Values estimated by a neural network for known or invented materials (not first-principles results).

Calculations on an O-site vacancy (VO) in monoclinic Ca$_4$Ta$_2$O$_9$ (No. 14) with ML-HSE06 (remark: further charges may be stable) yield a (+/0) charge transition level below the CBM of 1.05 eV.